Estimated by a model fitted to DFT

surrogate r²SCAN+rVV10 run on P-6m2 NbN(10-12) on Ccce AuSn4(001) finished: work per unit area to separate the interface into two free surfaces = 2.9 J/m^2
surrogate r²SCAN+rVV10 run on Co(101̄0) (P6₃/mmc)/MgTe(101̄0) (P6₃mc) (remark: this method failed a lab check: work of separation) finished: work per unit area to separate the interface into two free surfaces = 1.28 J/m^2
surrogate r²SCAN+rVV10 run on TiSi₂(010) (Fddd)/Ga(111) (Cmce) finished: work per unit area to separate the interface into two free surfaces = 2.14 J/m^2
surrogate r²SCAN+rVV10 run on InF₃(011̄2) (R3̄c)/MgAl₂O₄(111) (Fd3̄m) finished: work per unit area to separate the interface into two free surfaces = 1.41 J/m^2
surrogate r²SCAN+rVV10 run on P63/mmc AlTi4N3(0001) on Pnma Ru2Si(001) finished: work per unit area to separate the interface into two free surfaces = 5.23 J/m^2
surrogate r²SCAN+rVV10 run on Nb₄AlC₃(0001) (P6₃/mmc)/Y₆WO₁₂(112̄0) (R3̄) (remark: this method failed a lab check: work of separation) finished: work per unit area to separate the interface into two free surfaces = 1.43 J/m^2
surrogate r²SCAN+rVV10 run on Zr(101̄1) (P6₃/mmc)/YPd₃(111) (Pm3̄m) finished: work per unit area to separate the interface into two free surfaces = 3.36 J/m^2
surrogate r²SCAN+rVV10 run on CaCrO₄(100) (I4₁/amd)/CaPtO₃(010) (Cmcm) finished: work per unit area to separate the interface into two free surfaces = 1.16 J/m^2
surrogate r²SCAN+rVV10 run on W₅Si₃(101) (W5Si3 type)–Ag(111) interface (remark: this method has passed no lab check, and failed one on pairs that react) finished: reversible work per unit area to separate the interface into two free surfaces = 2.54 J/m^2
surrogate r²SCAN+rVV10 run on Pnma Co2Si(100) on Fm-3m KI(110) (remark: this method failed a lab check: work of separation) finished: work per unit area to separate the interface into two free surfaces = 0.85 J/m^2
surrogate r²SCAN+rVV10 run on NbN(100) (Fm3̄m)/RbHoS₂(101̄1) (R3̄m) (remark: this method failed a lab check: work of separation) finished: work per unit area to separate the interface into two free surfaces = 0.66 J/m^2
surrogate r²SCAN+rVV10 run on Mo₂C(010) (Pbcn)/CuGaSe₂(101) (I4̄2d) (remark: this method failed a lab check: work of separation) finished: work per unit area to separate the interface into two free surfaces = 2.48 J/m^2
surrogate r²SCAN+rVV10 run on P21/c NdS2(100) on P-3m1 La2O2Se(01-11) finished: work per unit area to separate the interface into two free surfaces = 1.12 J/m^2
surrogate r²SCAN+rVV10 run on Ti₉Se₂(010) (Pbam)/Fe₂B(101) (I4/mcm) finished: work per unit area to separate the interface into two free surfaces = 3.24 J/m^2
surrogate r²SCAN+rVV10 run on MgO(100) (Fm3̄m)/TlInSe₂(211) (I4/mcm) finished: work per unit area to separate the interface into two free surfaces = 0.5 J/m^2
surrogate r²SCAN+rVV10 run on TiNb₃O₆(101̄1) (R3̄)/AlNbO₄(110) (C2/m) finished: work per unit area to separate the interface into two free surfaces = 2.66 J/m^2